AsOBr₃ (Pnma) / ML-r2SCAN+rVV10 / estimated volume deformation potential of the band gap aV 0.6 eV
Ba₃PtSe₂ (Immm) / ML-r2SCAN+rVV10 / hole effective mass along c 1.7 m_e